crystal & symmetry & method & predicted energy band gap [eV] \\
\hline
BaTi2O5 & C2/m & ML-hybrid DFT (HSE06) & 3.51 \\
Ag$_2$ZrSe$_3$ & P1, #1 & ML-hybrid DFT (HSE06) & 1.26 \\